Machine-learning estimates, not calculations

{"formula": "RuAl(110)/TaSi₂(101̄1) (C40 structure) interface", "xc": "estimated r²SCAN+rVV10", "remark": "this method has passed no lab check, and failed one on pairs that react", "work of separation (WoS) [J m-2]": 4.29}
{"formula": "TaB(010) (Cmcm) on SrBi₂O₄(100) (C2/m)", "xc": "estimated r²SCAN+rVV10", "remark": "this method failed a lab check: work of separation", "work of interfacial separation [J m-2]": 2.05}
{"formula": "In(101)/W₂C(101) (ζ-Fe2N structure) interface", "xc": "estimated r²SCAN+rVV10", "remark": "this method has passed no lab check, and failed one on pairs that react", "work of separation (WoS) [J m-2]": 2.55}
{"formula": "Mo₃Si(110) (Pm3̄n) on Sr₃GeO(100) (Pnma)", "xc": "estimated r²SCAN+rVV10", "remark": "this method failed a lab check: work of separation", "work of interfacial separation [J m-2]": 2.23}
{"formula": "NiSi(001) (Pnma) on Ti₂N(110) (P4₂/mnm)", "xc": "estimated r²SCAN+rVV10", "work of interfacial separation [J m-2]": 4.14}
{"formula": "Nb₃Sn(111) (Pm3̄n) on PdHg(110) (P4/mmm)", "xc": "estimated r²SCAN+rVV10", "work of interfacial separation [J m-2]": 2.79}
{"formula": "BaMoO₃(100) (Pm3̄m) on SrHg(100) (Pm3̄m)", "xc": "estimated r²SCAN+rVV10", "work of interfacial separation [J m-2]": 2.66}
{"formula": "Tm(0001) (P6₃/mmc) on Ti₂Se(110) (Pnnm)", "xc": "estimated r²SCAN+rVV10", "work of interfacial separation [J m-2]": 2.86}
{"formula": "P-6m2 NbN(10-10) on F-43m GaSb(100)", "xc": "estimated r²SCAN+rVV10", "remark": "this method failed a lab check: work of separation", "work of interfacial separation [J m-2]": 0.71}
{"formula": "Mo₂C(101) (Pbcn) on NaBr(110) (Fm3̄m)", "xc": "estimated r²SCAN+rVV10", "remark": "this method failed a lab check: work of separation", "work of interfacial separation [J m-2]": 0.85}
{"formula": "Mo₂B(211) (I4/mcm) on Ni₃B(001) (Pnma)", "xc": "estimated r²SCAN+rVV10", "work of interfacial separation [J m-2]": 5.21}
{"formula": "BaPd(010) (Cmcm) on Ti₂O₃(112̄0) (R3̄c)", "xc": "estimated r²SCAN+rVV10", "work of interfacial separation [J m-2]": 0.89}
{"formula": "Ag(111) on SiC(11−20) (4H structure)", "xc": "estimated r²SCAN+rVV10", "remark": "this method failed its lab check", "work of separation (WoS) [J m-2]": 1.9}
{"formula": "Ir(111) (Fm3̄m) on YAlO₃(001) (Pnma)", "xc": "estimated r²SCAN+rVV10", "remark": "this method failed a lab check: work of separation", "work of interfacial separation [J m-2]": 1.57}
{"formula": "WN(0001) (P6̄m2) on Ti₅Si₃(101̄0) (P6₃/mcm)", "xc": "estimated r²SCAN+rVV10", "work of interfacial separation [J m-2]": 5.79}
{"formula": "SrPd₅(101̄0) (P6/mmm) on LiF(100) (Fm3̄m)", "xc": "estimated r²SCAN+rVV10", "remark": "this method failed a lab check: work of separation", "work of interfacial separation [J m-2]": 0.5}
{"formula": "I41/amd YSi2(001) on I4/mmm Gd2BiO2(103)", "xc": "estimated r²SCAN+rVV10", "work of interfacial separation [J m-2]": 1.21}
{"formula": "FePd(101) (P4/mmm) on B₁₃C₂(011̄5) (R3̄m)", "xc": "estimated r²SCAN+rVV10", "work of interfacial separation [J m-2]": 3.47}
{"formula": "P-31c Ti3O(10-10) on C2/m Lu2Si2O7(110)", "xc": "estimated r²SCAN+rVV10", "remark": "this method failed a lab check: work of separation", "work of interfacial separation [J m-2]": 1.67}
{"formula": "Fm-3m ZrB12(111) on Pnma GdAlO3(110)", "xc": "estimated r²SCAN+rVV10", "remark": "this method failed a lab check: work of separation", "work of interfacial separation [J m-2]": 2.08}
{"formula": "Im-3m W(111) on Pm-3m ZrIr3(110)", "xc": "estimated r²SCAN+rVV10", "work of interfacial separation [J m-2]": 6.51}
{"formula": "P42/mnm MoO2(001) on P4/mbm YB4(001)", "xc": "estimated r²SCAN+rVV10", "work of interfacial separation [J m-2]": 3.55}
{"formula": "V(110)/TiB(210) (FeB structure) interface", "xc": "estimated r²SCAN+rVV10", "remark": "this method has passed no lab check, and failed one on pairs that react", "work of separation (WoS) [J m-2]": 4.79}
{"formula": "Ag(100) (Fm3̄m) on RuP₂(001) (Pnnm)", "xc": "estimated r²SCAN+rVV10", "remark": "this method failed a lab check: work of separation", "work of interfacial separation [J m-2]": 2.02}